- auric sulfide (010) in Fdd2, #43: ML-r2SCAN+rVV10 ionization energy 5.69 eV
- SrAgP in P21/m, #11: ML-DFT (r2SCAN) hole effective mass 0.226 m_e
- RuAl(100) (Pm-3m) contact on AlTaO4(010) (Pbcn): ML-r2SCAN+rVV10 with HSE06 band edges (remark: this method failed a lab check) electron injection barrier 1.31 eV
- Fm-3m Al(110) on Fm-3m KCl(100), fit 2: ML-r2SCAN+rVV10 (remark: this method failed a lab check) separation work 0.25 J/m2
- arsenic(II) sulfide (10-2) in P21/c, #14: ML-r2SCAN+rVV10 ionization energy 5.78 eV
- I in Ni at 800 K: ML-DFT (r2SCAN) grain boundary segregation free energy -1.31 eV
- K5Hg3F12 in P-62m, #189: ML-DFT (r2SCAN) estimated VBM–CBM gap 0.00 eV
- Li2SF4 (110) in P4122, #91: ML-r2SCAN+U surface energy σ 0.26 J/m2
- glassy Ga-Sb-S-Te (25 at.% Sb, 22 at.% S and 12 at.% Te, balance Ga): ML-r2SCAN+D3 (remark: a learned potential made the glass) estimated E_gap (excl. tail states) 1.41 eV
- Ga2Ge3Se in I-4m2: ML-r2SCAN+rVV10 E_form -0.21 eV atom⁻¹
- In3S3Br2Cl in P-1, #2: ML-r2SCAN+rVV10 hole effective mass 1.94 m_e
- TiPtSn in Cm, #8: ML-DFT (r2SCAN) high-frequency dielectric constant 19.6
- Ba2TeZrO6 (210) in Fm-3m, #225: ML-r2SCAN+rVV10 surface energy σ 0.99 J/m2
- SrCuGe2 in P21/m, #11: ML-DFT (r2SCAN) plasma energy 4.06 eV
- Pt2CoSi in Pnma, (301) surface: ML-DFT (r2SCAN) surface energy σ 1.69 J/m2
- glassy SiAlSnON (26.8 at.% Si, 9.6 at.% Al, 1.9 at.% Sn, 41.3 at.% O and 20.4 at.% N): an ML model of a learned potential ρ 2.82 g cm⁻³